Machine-learning estimates, not calculations

* wurtzite AlN, Zn-on-Al substitution paired with the Zr-on-Al substitution at nearest-neighbour distance: ML-HSE06 binding energy associated with Zn_Al(-1) + Zr_Al(+1) → Zn_Al–Zr_Al(0) 0.67 eV
* diamond cubic Si (space group Fd-3m), O interstitial beside a Cu_i interstitial: ML-HSE06 binding energy associated with Cu_i(0) + O_i(0) → Cu_i–O_i(0) 0.24 eV
* InGaZnO4 (space group P2/m), Ge_In-Re_In complex, an ordered alloy: surrogate HSE06 binding energy for Ge_In(+1) + Re_In(+1) → Ge_In–Re_In(+2) -0.29 eV
* SiC (space group F-43m), interstitial Re diffusion, 3C, charge +1: ML-estimated HSE06 migration barrier 2.31 eV
* baddeleyite (ZrO2), complex of S substituting for O and a F_i interstitial: ML-estimated HSE06 binding energy of the neutral pair 1.32 eV
* rutile TiO2, C on O's site next to F on O's site: surrogate HSE06 (remark: shallow levels aren't counted) E(+5/-1) − E_VBM 2.57 eV
* hexagonal La2O3 (space group P-3m1), V_La defect immediately neighbouring an extra Cu atom between lattice sites: surrogate HSE06 binding energy (positive if they attract) (v_La(-1) + Cu_i(+2) → v_La–Cu_i(+1)) 1.86 eV
* alpha-quartz SiO2, nearest-neighbour pair of a single As atom replacing Si and a single B atom replacing Si: estimated HSE06 binding energy (Fermi level at the valence band's top) 0.01 eV
* C (space group Fd-3m), copper migration by the vacancy mechanism, diamond-cubic, on C's site, paired with a vacancy of C, charge -2: ML-predicted HSE06 migration enthalpy 6.75 eV
* α-Al2O3, Cu_Al substitution next to a F atom at an interstitial site: ML-predicted HSE06 (remark: shallow levels aren't counted) +1/0 charge-state transition energy above the VBM 0.69 eV
* bixbyite In2O3, one H atom in an interstitial position immediately neighbouring Cu at an interstitial site: ML-estimated HSE06 (remark: shallow levels aren't counted) thermodynamic +3/+2 level above the valence band 1.03 eV
* monoclinic HfO2, F atom at an interstitial site next to interstitial N: ML-estimated HSE06 (remark: shallow levels aren't counted) ε(+2/+1) − E_V 1.44 eV
* beta-Si3N4, B on Si's site next to Sn on Si's site: surrogate HSE06 (remark: shallow levels aren't counted) thermodynamic charge transition level (0/-1) from the valence band 0.9 eV
* 2H-MoS2 (space group P63/mmc), complex of Ta in place of one Mo atom and W on the Mo site: ML-estimated HSE06 binding energy, neutral complex from neutral partners -0.13 eV
* HfZrO4 (space group Pc), F_i-H_i complex, an ordered alloy: ML-HSE06 defect-pair binding energy for F_i(-1) + H_i(-1) → F_i–H_i(-2) 0.23 eV
* wurtzite GaN, K on the Ga sublattice in the first coordination shell of a vacancy left by a missing Ga atom: ML-estimated HSE06 binding energy in the neutral charge state 3.15 eV
* tetragonal rutile SnO2, O_Sn-Co_i pair: surrogate HSE06 pair binding energy (O_Sn(+1) + Co_i(+2) → O_Sn–Co_i(+3)) 1.25 eV
* beta-Ga2O3 (space group C2/m), oxygen interstitial beside interstitial sodium: ML-HSE06 stabilization energy of the pair in Na_i(+1) + O_i(+1) → Na_i–O_i(+2) -0.17 eV
* zinc-blende GaAs, F on As's site next to La on Ga's site: ML-estimated HSE06 pair binding energy at total charge +2 1.05 eV
* ZnSe, -2 state of the Hf_Zn–V_Zn complex, zinc-blende: surrogate r2SCAN migration energy 1.75 eV
* zinc-blende SiGe, nearest-neighbour pair of the F_i defect and an interstitial C atom, an ordered alloy: ML-estimated HSE06 (remark: shallow levels aren't counted) 0/-1 thermodynamic level (from VBM) 0.5 eV